Estimated by a model fitted to DFT

surrogate r2SCAN+rVV10 run on cubic ZnS(110) grown on trigonal BaSb2O6(10-11) finished: W_sep = 0.76 J/m2